Approximate values from a learned model (not simulated directly).

We ran ML-r2SCAN on Zr6Pb2O in P4/mnc and found that its absorptive part of the interband relative permittivity at 1 eV is 40.
When ordered Hf0.5Ti2.5Sb in P-4m2 is calculated with ML-r2SCAN, the absorptive part of the interband relative permittivity at 1 eV is 36.
When UNiGa5 in P4/mmm is calculated with ML-r2SCAN, the absorptive part of the interband relative permittivity at 1 eV is 40.
When La2AgBi4 in P-4m2 is calculated with ML-r2SCAN+rVV10, the absorptive part of the interband relative permittivity at 1 eV is 17.
When ScCo3Si2 in Imma is calculated with ML-r2SCAN, the absorptive part of the interband relative permittivity at 1 eV is 34.
We ran ML-r2SCAN on La3Be2Cu4S3N3 in P4/mmm and found that its absorptive part of the interband relative permittivity at 1 eV is 6.
We ran ML-r2SCAN on Zr4ZnC3 in P6_3/mmc and found that its absorptive part of the interband relative permittivity at 1 eV is 33.
When AuPtZn in Pm is calculated with ML-r2SCAN, the absorptive part of the interband relative permittivity at 1 eV is 26.
When GeB in P-6m2 is calculated with ML-r2SCAN, the absorptive part of the interband relative permittivity at 1 eV is 4.4.
We ran ML-r2SCAN on Al2Si in Cmcm and found that its absorptive part of the interband relative permittivity at 1 eV is 75.
We ran ML-r2SCAN on BaIr2Cu4 in I4/mmm and found that its absorptive part of the interband relative permittivity at 1 eV is 29.
We ran ML-r2SCAN on Zr6MgBi in P-6m2 and found that its absorptive part of the interband relative permittivity at 1 eV is 46.
When Hf2MnVReRu2 in Cm is calculated with ML-r2SCAN, the absorptive part of the interband relative permittivity at 1 eV is 41.
When BaGdScGa2As2 in P1 is calculated with ML-r2SCAN+rVV10, the absorptive part of the interband relative permittivity at 1 eV is 13.
When LaMgZn2Ga2 in P-3m1 is calculated with ML-r2SCAN, the absorptive part of the interband relative permittivity at 1 eV is 25.
We ran ML-r2SCAN on Hf3V9Ga6SbC5 in P-4m2 and found that its absorptive part of the interband relative permittivity at 1 eV is 37.
When Sc2RhPt in Pmc2_1 is calculated with ML-r2SCAN, the absorptive part of the interband relative permittivity at 1 eV is 35.
When LaAgGa2 in Cmcm is calculated with ML-r2SCAN, the absorptive part of the interband relative permittivity at 1 eV is 30.
When ScY3Pt4 in I4/mmm is calculated with ML-r2SCAN, the absorptive part of the interband relative permittivity at 1 eV is 6.
When Ca4Pt3Ga in Pmm2 is calculated with ML-r2SCAN, the absorptive part of the interband relative permittivity at 1 eV is 22.
When SrCa5ZrZn6Mo in I4/mmm is calculated with ML-r2SCAN, the absorptive part of the interband relative permittivity at 1 eV is 32.
When IrAg2Zn6 in P-3m1 is calculated with ML-r2SCAN, the absorptive part of the interband relative permittivity at 1 eV is 39.
We ran ML-r2SCAN on BaLaAg2 in P4/mmm and found that its absorptive part of the interband relative permittivity at 1 eV is 16.
When Hf2Zn2Bi2RuAu in P1 is calculated with ML-r2SCAN, the absorptive part of the interband relative permittivity at 1 eV is 23.
We ran ML-r2SCAN+rVV10 on Zr4AsTeSe2 in P6_3/mmc and found that its absorptive part of the interband relative permittivity at 1 eV is 37.
We ran ML-r2SCAN on ZrRuAl5 in P4/mmm and found that its absorptive part of the interband relative permittivity at 1 eV is 20.
We ran ML-r2SCAN on Y3Pt2Zn3 in Cmcm and found that its absorptive part of the interband relative permittivity at 1 eV is 43.
We ran ML-r2SCAN on La6Ni4RuAl3Tl in P-6m2 and found that its absorptive part of the interband relative permittivity at 1 eV is 37.
When VPt2Pd4 in R-3m is calculated with ML-r2SCAN, the absorptive part of the interband relative permittivity at 1 eV is 67.
We ran ML-r2SCAN+rVV10 on AgTe2 in P-3m1 and found that its absorptive part of the interband relative permittivity at 1 eV is 44.
When SrScGa4 in P6/mmm is calculated with ML-r2SCAN, the absorptive part of the interband relative permittivity at 1 eV is 20.
We ran ML-r2SCAN on BaAu2SnGa in P4/nmm and found that its absorptive part of the interband relative permittivity at 1 eV is 31.